Neural-network predictions for possibly hypothetical materials.

When the (210) surface of AgNiLa (space group Pnma) is calculated with ML-r2SCAN, the r2SCAN-calculated hydrogen adsorption energy ΔE_H is -0.69 eV. When monolayer HfSe2 on Zn(0001) is calculated with ML-r²SCAN+rVV10, the unrelaxed work of separation W_sep is 0.49 J/m^2. When CuBTeSe (space group Cc) is calculated with ML-G0W0 from HSE06 with spin-orbit coupling, the predicted energy gap is 1.96 eV. We ran ML-HSE06 on CuSc2O3(TeO3) (space group Pc) and found that its predicted energy gap is 2.93 eV. We ran ML-r2SCAN on the (010) facet of CdSnAsP (space group Cc) and found that its valence band maximum below the vacuum level is 5.32 eV. We ran ML-r²SCAN, quasi-harmonic to first order on H4Al3 (space group I4/mmm) and found that its average linear CTE at 300 K (r2SCAN) is 21.4 ppm/K. When LuNbO4 (space group P2/c) is calculated with ML-r²SCAN+rVV10, the predicted energy gap is 3.81 eV. When FeGe16Si6O44(PO4) (space group C2) is calculated with ML-r2SCAN, the predicted energy gap is 2.79 eV. We ran ML-HSE06 on Li12Si3GeTe4 (space group P21) and found that its predicted energy gap is 1.40 eV. When ML PtS2 on a Bi(01-12) electrode is calculated with ML-r²SCAN+rVV10 with HSE06 band edges (remark: this method failed a lab check), the n-type Schottky barrier height is 0.65 eV. When CaNiSi2 (space group Cmcm) is calculated with ML-r2SCAN (remark: without LO-TO splitting), the maximum zone-center phonon frequency (no LO-TO splitting) is 401 1/cm. When ScAlSiO5 (space group Pbca) is calculated with ML-r2SCAN, the CBM effective mass is 5.5 mₑ. We ran ML-r2SCAN on the (10-12) surface of Ti2RuAl3 (space group P63/mmc) and found that its γ_surf is 1.95 J/m^2. We ran ML-r2SCAN on a dilute solid solution of palladium in body-centered cubic Mo and found that its solution energy referenced to the solute's elemental chemical potential is 0.95 eV. We ran ML-r2SCAN on Sr8Y6Sc2SF38 (space group Pmma) and found that its electronic dielectric constant is 2.45. When ScCu6Zn6 (space group Immm) is calculated with ML-r2SCAN, the bulk elastic modulus is 123 GPa. When Ta(110) on TaB(101) (CrB structure) is calculated with ML-r²SCAN+rVV10 (remark: this method failed a lab check), the work of separation (WoS) is 4.90 J/m^2. When a two-layer CaCl2O4 slab is calculated with ML-r²SCAN+rVV10 (remark: this method failed a lab check), the interlayer separation energy is 0.309 J/m^2. When the (010) facet of Os4GeSi7 (space group Cc) (from the bulk band edges) is calculated with ML-HSE06, the valence band maximum below the vacuum level is 5.02 eV. When a-Ta2O5-HfO2-Al2O3 (31.9 mol% HfO2 and 4.2 mol% Al2O3, balance Ta2O5) is calculated with ML-r²SCAN+rVV10 (remark: a learned potential made the glass), the formation energy per atom (E_form) is -3.16 eV/atom. When P-3m1 SnS2(0001) on P42/mnm CoF2(100) is calculated with ML-r²SCAN+rVV10 with HSE06 band edges, the valence band offset ΔE_v (positive if lower in CoF2) is 0.70 eV. When crystalline W3MoC4/a-HfO2, with 7 interfacial O atoms per nm² is calculated with ML-r2SCAN (remark: a learned potential made the glass; this method failed a lab check), the effective work function (EWF) is 4.51 eV. We ran ML-r²SCAN+rVV10 on a-HfO2-TiO2-La2O3 (molar ratio 50:48:2) (remark: a learned potential made the glass) and found that its density ρ is 6.86 g/cm³. We ran ML-r2SCAN on Mg4Cu2In5 (space group P2/m) and found that its G is 22.3 GPa.